Machine-learning estimates for real and hypothetical materials:

ML-r2SCAN+U predicts that CaMnP4O12 [C2/c] (remark: without LO-TO splitting) has a top optical phonon of 1330 cm⁻¹.
ML-r2SCAN+rVV10 gives BiSbTe$_3$ [P2/m, monoclinic] (remark: without LO-TO splitting) a top optical phonon of 158 cm⁻¹.
ML-r²SCAN gives WNi$_8$ [I4/mmm, tetragonal] a plasma frequency of 3.6 eV.
ML-r2SCAN+rVV10 with HSE06 band edges gives a Li-for-Ca substitution in Ca$_2$Bi$_2$Se$_5$ [P$\bar{3}$m1, trigonal] (remark: further charges may be stable) a transition level above valence band (0/-1) of 0.0 eV.
ML-r²SCAN gives melt-quenched amorphous Al$_{0.66}$Sn$_{0.34}$O$_{1.67}$ (remark: a learned potential made the glass) a static dielectric constant of 11.
ML-r2SCAN+rVV10 with HSE06 band edges gives interstitial Si in BeSiSb2 [I-42d] (remark: further charges may be stable) a transition level above valence band (0/-1) of 0.8 eV.
ML-r2SCAN+rVV10 with HSE06 band edges predicts that a Pt$_3$Sn (111) coating on MgO (001) has an electron barrier of 4.0 eV.
ML-r2SCAN+rVV10 predicts that amorphous Al64Cu36 oxide (remark: a learned potential made the glass) has a density of 3.9 g/cm³.